Surrogate-model predictions

- Ti(0001) on Zr-terminated CaZrO3(010): ML-estimated r2SCAN+rVV10 (remark: this method failed a lab check: a work of adhesion's change between two substrates) ideal work of separation (W_sep) 2.43 J/m²
- Pnma Nb2C(201) on Fd-3m Si(110): ML-estimated r2SCAN+rVV10 (remark: this method failed a lab check: work of separation) separation work 3.56 J/m²
- W(110) on polar orthorhombic hafnia-type ZrO2(210): ML-estimated r2SCAN+rVV10 (remark: this method failed a lab check: a work of adhesion's change between two substrates) ideal work of separation (W_sep) 1.81 J/m²
- CrB(010) [Cmcm] on YB2(11-20) [P6/mmm]: ML-estimated r2SCAN+rVV10 separation work 3.94 J/m²
- BiOBr(001) [P4/nmm] on BaTe2(112) [I4/mcm]: ML-estimated r2SCAN+rVV10 separation work 0.34 J/m²
- CoSn2(100) [I4/mcm] on Rb2Se(111) [Fm-3m]: ML-estimated r2SCAN+rVV10 (remark: this method failed a lab check: work of separation) separation work 0.47 J/m²
- Ru5Si3(010) [Pbam] on Hf3Te2(001) [I4/mmm]: ML-estimated r2SCAN+rVV10 separation work 1.18 J/m²
- ScGe(001) [Cmcm] on CuInS2(101) [I-42d]: ML-estimated r2SCAN+rVV10 (remark: this method failed a lab check: work of separation) separation work 1.46 J/m²
- CuAl2(110) [I4/mcm] on SrAg5(0001) [P6/mmm]: ML-estimated r2SCAN+rVV10 separation work 2.12 J/m²
- SrS2(001) [I4/mcm] on SrTiO3(100) [Pm-3m]: ML-estimated r2SCAN+rVV10 separation work 0.67 J/m²
- FePt(101) [P4/mmm] on Ge(110) [Fd-3m]: ML-estimated r2SCAN+rVV10 (remark: this method failed a lab check: work of separation) separation work 2.52 J/m²
- P42/mnm TaO2(100) on Pnma SrCO3(100): ML-estimated r2SCAN+rVV10 (remark: this method failed a lab check: work of separation) separation work 1.37 J/m²
- Fe3Al(100) [Fm-3m] on TiW(100) [Fd-3m] [bcc (100)]: ML-estimated r2SCAN+rVV10 separation work 4.59 J/m²
- R-3m Bi2Te3(0001) on I-42d CaGeN2(001): ML-estimated r2SCAN+rVV10 separation work 0.49 J/m²
- Fd-3m YIr2(110) on Pnma GdGaO3(001): ML-estimated r2SCAN+rVV10 (remark: this method failed a lab check: work of separation) separation work 2.19 J/m²
- ThIr5(10-10) [P6/mmm] on Cu3Sn(021) [Pmmn]: ML-estimated r2SCAN+rVV10 separation work 3.59 J/m²
- NbSi2(10-10) [P6222] on CaS(100) [Fm-3m]: ML-estimated r2SCAN+rVV10 (remark: this method failed a lab check: work of separation) separation work 1.22 J/m²
- MgPd(100) [Pm-3m] on CaPtO3(010) [Cmcm]: ML-estimated r2SCAN+rVV10 (remark: this method failed a lab check: work of separation) separation work 4.31 J/m²
- Gd2BiO2(001) [I4/mmm] on CaSnO3(10-14) [R-3]: ML-estimated r2SCAN+rVV10 (remark: this method failed a lab check: work of separation) separation work 2.8 J/m²
- Hf2Si(001) [I4/mcm] on CsPbF3(100) [Pm-3m]: ML-estimated r2SCAN+rVV10 (remark: this method failed a lab check: work of separation) separation work 2.33 J/m²
- Hf2Si(001) [I4/mcm] on Mo3Al2C(100) [P4132]: ML-estimated r2SCAN+rVV10 separation work 5.2 J/m²
- PdTe(0001) [P63/mmc] on YNi2(100) [Fd-3m]: ML-estimated r2SCAN+rVV10 separation work 3.64 J/m²
- P63/mmc Cr2AlC(0001) on Fd-3m Si(111): ML-estimated r2SCAN+rVV10 (remark: this method failed a lab check: work of separation) separation work 3.88 J/m²
- Co(100) [Fm-3m] on Co2B(211) [I4/mcm]: ML-estimated r2SCAN+rVV10 separation work 4.48 J/m²